A fitted model's guesses for known or invented materials (not calculations)

| Compound | Space group | Method | ħω_p [eV] |
|---|---|---|---|
| NiPtGeSi | P21/m | ML-DFT (r2SCAN) | 5.04 |
| Mg3Ir12Ge | P4/mmm | ML-DFT (r2SCAN) | 4.46 |